Machine-learning estimates, not calculations

| Crystal | Method | Remark | Result |
|---|---|---|---|
| cubic VN(100)/rhombohedral Pt2Te3(0001) junction | ML-estimated r²SCAN+rVV10 | - | work per unit area to separate the interface into two free surfaces 0.72 J/m2 |
| Fm-3m MgS(100) on P63mc AlN(10-10) | ML-estimated r²SCAN+rVV10 | - | work per unit area to separate the interface into two free surfaces 1.12 J/m2 |
| TiSi2(111) [Fddd]/hexagonal VP(10-10) junction | ML-estimated r²SCAN+rVV10 | - | work per unit area to separate the interface into two free surfaces 2.44 J/m2 |
| hexagonal C(0001)/monoclinic Hf2Te(001) junction | ML-estimated r²SCAN+rVV10 | - | work per unit area to separate the interface into two free surfaces 0.43 J/m2 |
| trigonal IrGe4(0001)/tetragonal Sn(110) junction | ML-estimated r²SCAN+rVV10 | - | work per unit area to separate the interface into two free surfaces 1.69 J/m2 |
| orthorhombic CaTiO3(100)/orthorhombic Au2O3(010) junction | ML-estimated r²SCAN+rVV10 | - | work per unit area to separate the interface into two free surfaces 2.18 J/m2 |
| hexagonal Sr(10-10)/tetragonal MnIr(110) junction | ML-estimated r²SCAN+rVV10 | - | work per unit area to separate the interface into two free surfaces 2.4 J/m2 |
| I4/mmm Ca4P2O(110) on P63mc AlN(10-10) | ML-estimated r²SCAN+rVV10 | - | work per unit area to separate the interface into two free surfaces 1.05 J/m2 |
| cubic SrHg(111)/orthorhombic LaInO3(110) junction | ML-estimated r²SCAN+rVV10 | this method failed a lab check: work of separation | work per unit area to separate the interface into two free surfaces 1.61 J/m2 |
| hexagonal Ho(0001)/orthorhombic NiSi(111) junction | ML-estimated r²SCAN+rVV10 | - | work per unit area to separate the interface into two free surfaces 3.81 J/m2 |
| AlB2-type YSi2(11-20)/tetragonal ZnGa2S4(100) junction | ML-estimated r²SCAN+rVV10 | this method failed a lab check: work of separation | work per unit area to separate the interface into two free surfaces 0.52 J/m2 |
| tetragonal Cu2ZnGeS4(110)/cubic InP(110) junction | ML-estimated r²SCAN+rVV10 | - | work per unit area to separate the interface into two free surfaces 0.82 J/m2 |
| hexagonal Ti2AlC(0001)/hexagonal Ta5N6(0001) junction | ML-estimated r²SCAN+rVV10 | - | work per unit area to separate the interface into two free surfaces 2.69 J/m2 |
| Cu3Au(111) on W-ended WC(0001) (tungsten carbide structure) | ML-estimated r²SCAN+rVV10 | this method has passed no lab check, and failed one on pairs that react | reversible work per unit area to separate the interface into two free surfaces 3.96 J/m2 |
| cubic Co2MnSi(111)/hexagonal InGaO3(0001) junction | ML-estimated r²SCAN+rVV10 | this method failed a lab check: work of separation | work per unit area to separate the interface into two free surfaces 2.18 J/m2 |
| cubic NbC(100)/hexagonal BaAgP(10-10) junction | ML-estimated r²SCAN+rVV10 | this method failed a lab check: work of separation | work per unit area to separate the interface into two free surfaces 0.88 J/m2 |
| Pm-3m AuZn(100) on I-42m Cu2HgSiTe4(001) | ML-estimated r²SCAN+rVV10 | this method failed a lab check: work of separation | work per unit area to separate the interface into two free surfaces 1.22 J/m2 |
| orthorhombic CaAg(010)/rhombohedral Ba2NF(01-12) junction | ML-estimated r²SCAN+rVV10 | this method failed a lab check: work of separation | work per unit area to separate the interface into two free surfaces 0.68 J/m2 |
| cubic LaPb3(111)/CaFe2O4-type SrY2O4(100) junction | ML-estimated r²SCAN+rVV10 | this method failed a lab check: work of separation | work per unit area to separate the interface into two free surfaces 0.76 J/m2 |
| fcc Au(111)/trigonal CaMg2As2(0001) junction | ML-estimated r²SCAN+rVV10 | this method failed a lab check: work of separation | work per unit area to separate the interface into two free surfaces 1.42 J/m2 |
| cubic CdTe(110)/cubic BP(111)B junction | ML-estimated r²SCAN+rVV10 | - | work per unit area to separate the interface into two free surfaces 0.76 J/m2 |
| tetragonal Sn(110)/tetragonal Ba2ZrO4(001) junction | ML-estimated r²SCAN+rVV10 | this method failed a lab check: work of separation | work per unit area to separate the interface into two free surfaces 0.65 J/m2 |
| rutile IrO2(110)/tetragonal WSi2(001) junction | ML-estimated r²SCAN+rVV10 | - | work per unit area to separate the interface into two free surfaces 4.21 J/m2 |
| rhombohedral NaYS2(0001)/CaFe2O4-type SrY2O4(100) junction | ML-estimated r²SCAN+rVV10 | - | work per unit area to separate the interface into two free surfaces 0.83 J/m2 |
| I4/mcm Nb5Si3(110) on P63/mcm Ti5Si3(10-10) | ML-estimated r²SCAN+rVV10 | - | work per unit area to separate the interface into two free surfaces 4.39 J/m2 |
| CaCu5-type YCo5(0001)/orthorhombic Si2CN4(100) junction | ML-estimated r²SCAN+rVV10 | this method failed a lab check: work of separation | work per unit area to separate the interface into two free surfaces 1.89 J/m2 |
| cubic V3Sb(100)/hexagonal Mg(10-11) junction | ML-estimated r²SCAN+rVV10 | - | work per unit area to separate the interface into two free surfaces 2.05 J/m2 |
| monoclinic SrAl4O7(001)/cubic Ag2O(110) junction | ML-estimated r²SCAN+rVV10 | - | work per unit area to separate the interface into two free surfaces 1.46 J/m2 |
| cubic LaRh2(111)/rock-salt HoS(100) junction | ML-estimated r²SCAN+rVV10 | - | work per unit area to separate the interface into two free surfaces 1.75 J/m2 |
| Fm-3m Ag(100) on Fm-3m Co2MnSi(110) | ML-estimated r²SCAN+rVV10 | - | work per unit area to separate the interface into two free surfaces 2.6 J/m2 |
| Ir(111)/spinel-structured MgGa2O4(001) stack | ML-estimated r²SCAN+rVV10 | this method failed a lab check: a work of adhesion's change between two substrates | reversible work per unit area to separate the interface into two free surfaces 1.08 J/m2 |
| P4/mmm NbRu(110) on C2/c Lu2SiO5(10-1) | ML-estimated r²SCAN+rVV10 | this method failed a lab check: work of separation | work per unit area to separate the interface into two free surfaces 1.6 J/m2 |